Provenance: each value below was estimated by a machine-learned model emulating the named method, and none was calculated or measured. Some random noise has been added.

For a system consisting of a pair made of an interstitial Zn atom and In-site vanadium in CuAu-I ordered InGaAs2 (modeled as an ordered alloy), the ML-estimated HSE06 E_b (neutral defects, isolated defects minus complex) is 1.00 eV.
We report the ML-estimated HSE06 binding energy (positive if they attract) (between neutral defects) for the N-Cr pair (Nᵢ–Crᵢ) in diamond-cubic Ge (Fd3̄m, #227) as about 2.5 eV.
ML-estimated r2SCAN | Ta(110) in contact with HfO$_{2}$(110) (polar orthorhombic hafnia type) across an interface containing O at a coverage of 0.44 ML (remark: not checked against measurements) | relaxed interfacial work of separation | about 1.5 J m-2
The ML-estimated r2SCAN prediction for the relaxed work of separation of the Cu(111)-on-Ti-terminated aluminium diboride-type TiB$_{2}$(0001) interface carrying F at 0.69 monolayer coverage (remark: not checked against measurements) is 0.2 J m-2.
Modelling the vacancy-dopant cluster Te3V in diamond-cubic germanium with interstitial Na attached with ML-estimated HSE06, one finds that the trap binding energy (last interstitial only, all species neutral, positive if trapped) is 0.8 eV.
What does ML-estimated HSE06 give for the pair binding energy (neutral pair from neutral constituents, energy cost of separating the pair) of a complex of As at the Se position and Ti at the W position in 2H-tungsten diselenide? 0.33 eV.
ML-estimated HSE06 puts the pair binding energy for neutral pair from neutral constituents (isolated defects minus complex) for a Ru substitutional paired with a H interstitial in diamond-cubic germanium (Fd3̄m, no. 227) at 1.6 eV.
This section concerns Pd at an interstitial site at the interface of HfN (rock salt) on Si(110) (remark: an idealized interface), whose segregation energy (final minus initial energy as the dopant leaves the semiconductor interior for the best interface site) in ML-estimated r2SCAN is -0.6 eV.
With ML-estimated HSE06, the E_bind (neutral defects, positive = bound) for Zn-site Re neighboring an interstitial Co atom in TeZn is about 1.8 eV.
We report the ML-estimated r2SCAN segregation energy for the ZrVSi/Ge(110) heterointerface hosting an interstitial Al atom (remark: an idealized interface) as -2.79 eV.
For a single Nb interstitial at the boundary between SiGe(001) and a film of Pt$_{2}$Si (remark: an idealized interface), the ML-estimated r2SCAN dopant segregation energy (positive if the dopant prefers the semiconductor interior to every interface site) is about -0.8 eV.
We consider the sulfur–oxygen complex (S(O)–O(i)) in beta-Ga2O3, for which the ML-estimated HSE06 binding energy E_b (neutral pair from neutral constituents, positive = bound) is about 0.45 eV.
If you need the interfacial segregation energy (energy at the preferred interface site, taking the semiconductor interior as zero) for S at an interstitial site where Ni$_{3}$Ge meets Ge(001) (remark: an idealized interface), ML-estimated r2SCAN gives -2.0 eV.
The table lists the ML-estimated HSE06 Eb for neutral defects (energy released on pairing) for the S_{i}–O_{Si} center in elemental silicon (Si) as about 2.65 eV.
